Estimated by a model fitted to DFT

bixbyite Y2O3, one Al atom in place of a host Y atom as a nearest neighbour of C at a site normally held by O | ML-estimated HSE06 | energy gain upon Al_Y(0) + C_O(+6) → Al_Y–C_O(+6) 2.08 eV
α-quartz SiO2, single Ba atom replacing Si as a nearest neighbour of one Sc atom in place of a host Si atom | estimated HSE06 (remark: shallow levels aren't counted) | thermodynamic charge transition level (0/-1) from the valence band 2.13 eV
SiC (F-43m), interstitial Co [+3], 3C | ML-r2SCAN | migration barrier 3.46 eV
germanium, nearest-neighbor pair of an Au_Ge substitution and As replacing a Ge atom | ML-HSE06 | binding energy with the Fermi level at mid-gap 0.69 eV
alpha-GaN, Cl on N's site next to interstitial Be | ML-estimated HSE06 | complex binding energy with E_F at the valence band's top -1.74 eV
bixbyite In2O3 (Ia-3), Mg_In-O_i pair | ML-estimated HSE06 | binding energy with the Fermi level at the host's own trapped hole's level 0.92 eV
BAs (F-43m), Ru(i) with charge 0, zinc-blende | surrogate HSE06 | rate-limiting migration barrier 1.75 eV
C (Fd-3m), first-neighbour pair formed by substitutional Ge on the C site and the F-on-C substitution | estimated HSE06 | binding energy associated with F_C(0) + Ge_C(0) → F_C–Ge_C(0) 2.65 eV
Hf0.5Zr0.5O2 in hafnia's polar orthorhombic form, with Hf and Zr in alternate (001) planes, 1NN complex of the Ca_Hf substitutional defect with one O atom in an interstitial position | ML-HSE06 | binding energy for E_F pinned at the conduction band's bottom 0 eV
β-Ga2O3 (C2/m), Ca_Ga-V_Ga pair | surrogate HSE06 | binding energy (positive if they attract) (Ca_Ga(-1) + v_Ga(-1) → Ca_Ga–v_Ga(-2)) 0.02 eV
wurtzite ZnO (P63mc), S on the O site paired with a Cr interstitial | ML-predicted HSE06 (remark: shallow levels aren't counted) | ε(+1/0) measured down from the conduction band edge 0.15 eV
quartz-type GeO2, Sn-on-Ge substitution with Cl substituting for O as its nearest neighbour | ML-predicted HSE06 | binding energy (positive if they attract) (between neutral defects) 0.47 eV
zinc-blende GaP, titanium at a gallium site paired with a sodium interstitial | surrogate HSE06 (remark: shallow levels aren't counted) | charge transition level (+1/0) below the conduction band minimum 0.83 eV
monoclinic HfO2, Se substituting for O directly beside one N atom in an interstitial position | ML-predicted HSE06 (remark: shallow levels aren't counted) | ε(+2/+1) above the valence band maximum 1.82 eV
wurtzite AlN (P63mc), Ge at an Al site paired with a Ni_i interstitial | ML-HSE06 | binding energy (positive if they attract) (Ge_Al(+1) + Ni_i(+2) → Ge_Al–Ni_i(+3)) -1.43 eV
rock-salt MgO, C-on-Mg substitution immediately neighbouring the Cl_O substitutional defect | ML-predicted HSE06 (remark: shallow levels aren't counted) | -2/-3 ionization level above the VBM 6.24 eV